Surrogate-model predictions

[ML-predicted hybrid DFT (HSE06)] rhombohedral AlLaO3 (space group R-3c, no. 167), nearest-neighbor Ti_La–Mg_La pair: binding energy (positive if bound) for (Mg_La–Ti_La)^{0} from Mg_La^{-} + Ti_La^{+} = 0.38 eV
[ML-predicted hybrid DFT (HSE06)] monoclinic HfO2 (space group P21/c, no. 14), nearest-neighbor Cu_i–C_i pair: binding energy (positive if bound) for E_F at the CBM = 0.52 eV
[surrogate hybrid DFT (HSE06)] 4H-SiC, nearest-neighbor Cu_i–Cu_i pair: binding energy (positive if bound) for (Cu_i–Cu_i)^{2+} from Cu_i^{+} + Cu_i^{+} = -0.12 eV
[estimated hybrid DFT (HSE06)] 2H-MoS2 (space group P63/mmc, no. 194), nearest-neighbor K_i–F_S pair: binding energy (positive if bound) for (F_S–K_i)^{2+} from F_S^{+} + K_i^{+} = -0.26 eV
[ML-hybrid DFT (HSE06)] alpha-Al2O3, nearest-neighbor Cu_i–C_O pair: binding energy (positive if bound) for (C_O–Cu_i)^{7+} from C_O^{4+} + Cu_i^{3+} = -2.71 eV
[estimated hybrid DFT (HSE06)] c-Si, nearest-neighbor H_i–O_Si pair: binding energy (positive if bound) for (O_Si–H_i)^{0} from O_Si^{0} + H_i^{0} = 2.25 eV
[surrogate hybrid DFT (HSE06)] hexagonal La2O3 (space group P-3m1, no. 164), nearest-neighbor Sn_La–Sc_La pair: binding energy (positive if bound) for (Sc_La–Sn_La)^{-} from Sc_La^{0} + Sn_La^{-} = 0.17 eV
[estimated hybrid DFT (HSE06)] rutile GeO2, nearest-neighbor Ta_Ge–Al_Ge pair: binding energy (positive if bound) for (Al_Ge–Ta_Ge)^{0} from Al_Ge^{-} + Ta_Ge^{+} = 0.49 eV
[ML-predicted hybrid DFT (HSE06)] beta-Ga2O3 (space group C2/m, no. 12), nearest-neighbor N_i–H_i pair: binding energy (positive if bound) for Fermi level at the host's own trapped hole's level = -0.53 eV
[estimated hybrid DFT (HSE06)] monoclinic ZrO2 (space group P21/c, no. 14), nearest-neighbor W_Zr–La_Zr pair: binding energy (positive if bound) for (La_Zr–W_Zr)^{0} from La_Zr^{-} + W_Zr^{+} = 0.42 eV
[ML-estimated hybrid DFT (HSE06)] zinc-blende Si0.5Ge0.5, nearest-neighbor Ni_i–Au_Si pair, an ordered alloy: binding energy (positive if bound) for (Au_Si–Ni_i)^{0} from Au_Si^{0} + Ni_i^{0} = 0.59 eV
[ML-predicted hybrid DFT (HSE06)] wurtzite GaN (space group P63mc, no. 186), nearest-neighbor Li_i–Fe_i pair: binding energy (positive if bound) for (Fe_i–Li_i)^{3+} from Fe_i^{2+} + Li_i^{+} = -0.67 eV
[ML-hybrid DFT (HSE06)] 2H-WSe2, nearest-neighbor Lu_W–I_Se pair: binding energy (positive if bound) for E_F at the CBM = 0.97 eV
[surrogate hybrid DFT (HSE06)] β-Si3N4 (space group P63/m), Nb on Si's site next to interstitial O: binding energy (positive if bound) for (Nb_Si–O_i)^{3-} from Nb_Si^{-} + O_i^{2-} = 0.11 eV
[ML-estimated hybrid DFT (HSE06)] monoclinic ordered Hf0.5Zr0.5O2 (space group Pc, no. 7), nearest-neighbor Li_i–S_O pair, an ordered alloy: binding energy (positive if bound) for Fermi level at the host's own trapped hole's level = -0.96 eV
[ML-predicted hybrid DFT (HSE06)] zinc-blende AlAs (space group F-43m, no. 216), nearest-neighbor Fe_Al–F_As pair: binding energy (positive if bound) for (F_As–Fe_Al)^{+} from F_As^{+} + Fe_Al^{0} = 1.3 eV
[surrogate hybrid DFT (HSE06)] alpha-quartz SiO2 (space group P3221), vacancy of Si next to interstitial Cr: binding energy (positive if bound) for E_F at the VBM = 2.66 eV
[ML-estimated hybrid DFT (HSE06)] α-SnO (space group P4/nmm), Ag on Sn's site next to P on Sn's site: binding energy (positive if bound) for E_F at midgap = 0.53 eV
[ML-estimated hybrid DFT (HSE06)] wurtzite AlN (space group P63mc), La on Al's site next to interstitial H: binding energy (positive if bound) for neutral defects = 0.27 eV
[ML-predicted hybrid DFT (HSE06)] monoclinic ZnGaInO4 (space group P2/m, no. 10), nearest-neighbor Ta_Zn–Mg_Zn pair, an ordered alloy: binding energy (positive if bound) for E_F at midgap = 0.05 eV
[ML-hybrid DFT (HSE06)] cubic GaAs, nearest-neighbor H_i–Ag_Ga pair: binding energy (positive if bound) for (Ag_Ga–H_i)^{0} from Ag_Ga^{-} + H_i^{+} = 0.9 eV
[ML-hybrid DFT (HSE06)] zinc-blende CdTe (space group F-43m), I on Te's site next to Si on Cd's site: binding energy (positive if bound) for (I_Te–Si_Cd)^{+} from I_Te^{+} + Si_Cd^{0} = 0.52 eV
[surrogate hybrid DFT (HSE06)] cubic C (space group Fd-3m, no. 227), nearest-neighbor O_i–Al_C pair: binding energy (positive if bound) for (Al_C–O_i)^{0} from Al_C^{0} + O_i^{0} = 2.07 eV
[ML-estimated hybrid DFT (HSE06)] cubic CaF2, nearest-neighbor Ta_Ca–Nb_Ca pair: binding energy (positive if bound) for (Nb_Ca–Ta_Ca)^{-} from Nb_Ca^{0} + Ta_Ca^{-} = 1.26 eV